Estimates from a network trained on simulations (not simulated directly)

Q: What does ML-r²SCAN+rVV10 give for Cu(111) on a Ca-terminated CaZrO$_{3}$(010) substrate (remark: this method failed a lab check)?
A: The contact angle is 117 degrees.